Surrogate-model predictions

With ML-predicted r2SCAN+rVV10, we obtain for hexagonal NbB$_2$(0001) deposited on cubic GaN(110) (remark: this method failed a lab check: work of separation) a separation work of 3.31 J/m2.
With ML-predicted r2SCAN+rVV10, we obtain for rhombohedral Ga$_2$O$_3$(01-12) deposited on orthorhombic ZrO$_2$(110) a separation work of 1.64 J/m2.
Calculations on P63/mmc Cr2AlC(0001) on R-3m RbHoSe2(10-14) with ML-predicted r2SCAN+rVV10 (remark: this method failed a lab check: work of separation) yield a separation work of 1.59 J/m2.
Calculations on hexagonal ZnO(10-10) deposited on monoclinic Nb$_2$O$_5$(111) with ML-predicted r2SCAN+rVV10 yield a separation work of 1.08 J/m2.